Surrogate-model predictions for known or invented materials (not calculations).

With ML-r²SCAN+rVV10, we obtain for amorphous Sb₁₉Se₇₃S₈ (remark: a learned potential made the glass) a per-atom formation energy of -0.01 eV atom⁻¹.

With ML-r²SCAN+U, we obtain for Fr₂MoOF₅ (#107) an electron band mass of 15.6 m_e.

Calculations on Mn and Zn on each other's sites in Zn₂MnO₄ (#122) (charge: 0) with ML-r2SCAN meta-GGA yield a formation energy of a pair of neighbouring anti-site defects of 1.13 eV.

Calculations on a vacancy on the H sublattice (V_H) in RbGaH₄ (#137) with ML-DD-RSH-CAM (remark: further charges may be stable) yield an ε(-1/0) − Ev of 5.78 eV.

Calculations on Mg₂Au on a F-terminated diamond(111) substrate with ML-r2SCAN meta-GGA yield an interface energy per unit area of -4.85 J/m2.

Calculations on K2SnP2 (Ibam) with ML-r²SCAN+rVV10 yield an isotopically pure average lattice thermal conductivity at 300 K (r2SCAN, BTE) of 1.41 W/m·K.

Calculations on GaN with an a-Hf₀.₇Sn₀.₃O₂ overlayer with ML-r²SCAN with hybrid band edges (remark: a learned potential made the glass; this method failed a lab check) yield a conduction band discontinuity (Hf₀.₇Sn₀.₃O₂ relative to GaN) of 0.61 eV.

With ML-r²SCAN+U, we obtain for Mn₃In₃F₁₁ (#1) an electron band mass of 1.19 m_e.

Calculations on hexagonal MoS₂(0001) deposited on MgTi₂O₅(110) with ML-r²SCAN+rVV10 with HSE06 band edges yield a valence band discontinuity ΔEv (positive if higher in MoS₂) of 1.99 eV.

With ML-r2SCAN meta-GGA, we obtain for amorphous (ZrO₂)₀.₆₁₉(La₂O₃)₀.₁₀₅(HfO₂)₀.₁₅₅(WO₃)₀.₁₂₂ (remark: a learned potential made the glass) a static dielectric constant ε0 of 22.0.

Calculations on β-Ga₁.₂₅Al₀.₇₅O₃/β-AlGa₀.₅In₀.₅O₃ grown on β-Ga₂O₃(2̄01) with an ML model of a dielectric-dependent hybrid + SOC (remark: this method failed a lab check) yield a conduction band discontinuity ΔEc (positive if higher in β-AlIn₀.₅Ga₀.₅O₃) of -0.28 eV.

With ML-r²SCAN+rVV10, we obtain for BaVSe₄ (#159) a B0 of 33.0 GPa.